# Approximate values from a learned model for possibly hypothetical materials (not calculations)

Crystal; Symmetry; Method; Remark; Result
rhombohedral Ga₂O₃ (011̄2) on a cubic V₃Ge (110) substrate; -; ML-r2SCAN+rVV10; this method failed a lab check; work of separation 3.84 J/m²
NaO₇ScV₂; P2/c; ML-r2SCAN; -; electronic permittivity 3.84